Neural-network predictions for known or invented materials:

We ran ML-HSE06 with spin–orbit coupling on the interface of In0.4375Al0.5625As0.8125Sb0.1875 with AlAs0.5625Sb0.4375 on In0.125Al0.875Sb(001) (remark: this method failed a lab check) and found that its valence-band offset (In0.4375Al0.5625As0.8125Sb0.1875 minus AlAs0.5625Sb0.4375) is 0.00 eV.

We ran ML-HSE06 with spin–orbit coupling on the interface of Al0.125Ga0.875As0.8125P0.1875 with ZnS0.125Se0.8125Te0.0625 on GaAs(001) (remark: this method failed a lab check) and found that its valence-band offset (Al0.125Ga0.875As0.8125P0.1875 minus ZnS0.125Se0.8125Te0.0625) is 0.69 eV.